crystal	symmetry	theory	result
C18H13AgFP	P-1, #2	ML-r2SCAN+rVV10	energy difference between the first and second conduction bands 0.1 eV
C12H6N18ORb2	C2/c, #15	ML-r2SCAN+rVV10	elastic stiffness C11 29 GPa
Ag4FeLaLi13Sr	Amm2, #38	ML-r2SCAN	interband contribution to ε2 at 2 eV 8
CuY2SbSe4S	Pnma, #62	ML-HSE06	predicted minimum vertical gap between the valence and conduction bands 1.8 eV
Ag4Ir2Sc	R-3m, #166	ML-r2SCAN	root-mean-square Fermi velocity 5.7 ×10⁵ m/s
Fe2Zn3GeS8	Aem2, #39	ML-r2SCAN	E(VB) − E(VB−1) in the spin channel of the valence-band maximum 0.07 eV
Hf3ZrGe2	I4mm, #107	ML-r2SCAN	ρλ figure of merit along the worst transport axis 28 ×10⁻¹⁶ Ω m²
Ag2SiF6	P21/c, #14	ML-r2SCAN	hole–LO-phonon Fröhlich coupling αh 18